monolayer ZrSe3 on Ti2CCl2 by ML-r2SCAN+rVV10 with HSE06 band edges (remark: this method failed a lab check) -> E<sub>c</sub> − E<sub>F</sub> at the interface 0.41 eV
Os(10-10) contact to monolayer PtTe<sub>2</sub> by ML-r2SCAN+rVV10 with HSE06 band edges (remark: this method failed a lab check) -> E<sub>c</sub> − E<sub>F</sub> at the interface 1.11 eV
In(001) contact to monolayer WS<sub>2</sub> by ML-r2SCAN+rVV10 with HSE06 band edges (remark: this method failed a lab check) -> E<sub>c</sub> − E<sub>F</sub> at the interface 0.48 eV
Ir(100) contact to monolayer ZrS<sub>3</sub> by ML-r2SCAN+rVV10 with HSE06 band edges (remark: this method failed a lab check) -> E<sub>c</sub> − E<sub>F</sub> at the interface 0.29 eV
Pt(110) contact to monolayer GeS by ML-r2SCAN+rVV10 with HSE06 band edges (remark: this method failed a lab check) -> E<sub>c</sub> − E<sub>F</sub> at the interface 1.02 eV
Fe(110) contact to monolayer Sb<sub>2</sub>Te<sub>3</sub> by ML-r2SCAN+rVV10 with HSE06 band edges (remark: this method failed a lab check) -> E<sub>c</sub> − E<sub>F</sub> at the interface -0.25 eV
Sn(100) contact to monolayer HfSe<sub>2</sub> by ML-r2SCAN+rVV10 with HSE06 band edges (remark: this method failed a lab check) -> E<sub>c</sub> − E<sub>F</sub> at the interface 0.23 eV
1T-TaS<sub>2</sub> contact to monolayer WSi<sub>2</sub>N<sub>4</sub> by ML-r2SCAN+rVV10 with HSE06 band edges (remark: this method failed a lab check) -> E<sub>c</sub> − E<sub>F</sub> at the interface 2.18 eV
PtTe contact to monolayer BiOI by ML-r2SCAN+rVV10 with HSE06 band edges (remark: this method failed a lab check) -> E<sub>c</sub> − E<sub>F</sub> at the interface -0.03 eV
HfN(100) contact to monolayer InSe by ML-r2SCAN+rVV10 with HSE06 band edges (remark: this method failed a lab check) -> E<sub>c</sub> − E<sub>F</sub> at the interface 0.43 eV
Sn(101) contact to monolayer PtSe<sub>2</sub> by ML-r2SCAN+rVV10 with HSE06 band edges (remark: this method failed a lab check) -> E<sub>c</sub> − E<sub>F</sub> at the interface 0.73 eV
monolayer PbI2 on ZrSiTe by ML-r2SCAN+rVV10 with HSE06 band edges (remark: this method failed a lab check) -> E<sub>c</sub> − E<sub>F</sub> at the interface 0.71 eV